At the ML-DFT (PBEsol) level, Ti18MnW2C14 (space group R-3m) shows a resistivity at 300 K of 55 μΩ cm. According to ML-hybrid DFT (HSE06), MnMgSrCl6 (space group P-31c) has an estimated band gap of 5.74 eV. According to ML-DFT (r2SCAN), Sn2ZnBa (space group P4/mmm) has an estimated band gap of 0.00 eV. At the ML-hybrid DFT (HSE06) level, Ba2OSe (space group Pmmn) shows an estimated band gap of 2.92 eV. At the ML-DFT (r2SCAN) level, BaBiO4Y (space group P2_1/c) (remark: without LO-TO splitting) shows a highest zone-center phonon frequency of 633 cm⁻¹. According to ML-DFT (r2SCAN), amorphous Y48Ta29Sc23 (remark: a learned potential made the glass) has a density of 6.69 g/cm³. According to ML-hybrid DFT (HSE06), the (201) surface of NaYCo2F8 (space group Cmmm) (from the bulk band edges) has an ionization potential of 7.38 eV. At the ML-r²SCAN with HSE06 band edges level, a VP4/Si (110) Schottky contact, with interfacial Sb (remark: this method failed a lab check) shows an electron barrier of 0.22 eV. According to ML-r²SCAN+rVV10, Pr5As3 (space group P6_3/mcm) has a shear modulus of 38.0 GPa. According to ML-DFT (r2SCAN), a neutral vacant nitrogen site (Va_N) in Ta4GeC2N (space group P-6m2) (N-rich) has a formation energy of 1.60 eV. According to ML-r²SCAN+rVV10 with HSE06 band edges, Al (111) on ScN (001) has an electron barrier of -0.43 eV. According to ML-DFT (r2SCAN), the (0001) surface plane of Bi2SrTe4 (space group R-3m) has an ionization potential of 5.77 eV. At the ML model of a learned potential level, amorphous Si37Sn8Te45S10 shows a density of 4.09 g/cm³. According to ML-hybrid DFT (HSE06), a nitrogen atom occupying a selenium lattice site (N_Se) in ordered Cd0.2Zn0.8Te0.8Se0.2 (space group Imm2) (remark: further charges may be stable) has a transition level above valence band (0/-1) of 0.03 eV. According to ML-r²SCAN+rVV10, the (1 0 0) surface plane of MgOs (space group Pm-3m) has a surface energy of 1.79 J/m². At the ML-r²SCAN+rVV10 level, C3H5N13O2 (space group P3) shows a formation energy of 0.07 eV per atom. At the ML-DFT (r2SCAN) level, ZnAl2HfN4 (space group Pc) shows an electronic permittivity of 5.21. At the ML-DFT (r2SCAN) level, glassy 93SiO2·4.3Y2O3·2.7Al2O3 (remark: a learned potential made the glass) shows a formation energy of -2.99 eV/atom. According to ML-DFT (r2SCAN), Rh4PdOsCu2 (space group I4/mmm) has a bulk modulus of 245 GPa. According to ML-DFT (r2SCAN), ScPd4Ga (space group C2/m) has a formation energy of -0.74 eV per atom. At the ML-DFT (r2SCAN) level, AlCo2Sc2 (space group Immm) shows a plasma frequency of 3.21 eV. According to ML-hybrid DFT (HSE06), In2CdTe3Se (space group P1) has an estimated band gap of 1.57 eV. According to ML-DFT (r2SCAN), CrGe3 (space group P-3m1) has a shear modulus of 50 GPa. At the ML-r²SCAN+D3 level, amorphous Ge19Te18Si8Se55 (remark: a learned potential made the glass) shows an estimated gap without tail states of 1.50 eV. According to ML-DFT (r2SCAN), the (1 1 -2) surface plane of LaSO4Br (space group P2_1/c) has a surface energy of 0.36 J/m². At the ML-hybrid DFT (HSE06) level, Dy3CdCrS7 (space group P63) shows an electronic permittivity of 6.91. According to an ML model of a dielectric-dependent hybrid+SOC, the junction between β-Al0.25In0.5Ga1.25O3 and β-(AlxGa1−x)2O3 (x = 0.75), coherently strained to (010)-oriented β-Al0.25In0.5Ga1.25O3 (remark: this method failed a lab check) has an electron barrier from the first layer into the second of 1.50 eV. At the ML-hybrid DFT (HSE06) level, SrI2·2H2O (space group C2/c) shows an estimated band gap of 4.84 eV. According to ML-DFT (r2SCAN), the (2 0 -1) surface plane of TaSn6OF15 (space group Cc) has an ionization potential of 6.67 eV. According to ML-r²SCAN+rVV10, glassy 58.7In2O3·27SnO2·14.3MgO (remark: a learned potential made the glass) has a density of 6.61 g/cm³. According to ML-hybrid DFT (HSE06), C9H10N2O (space group P2_1) has an estimated band gap of 4.32 eV. At the ML-r²SCAN on a learned potential's paths level, interstitial nitrogen (N_i) diffusion in Zr5N6 (space group C2/m) (path: the easiest) shows a migration barrier of 1.52 eV.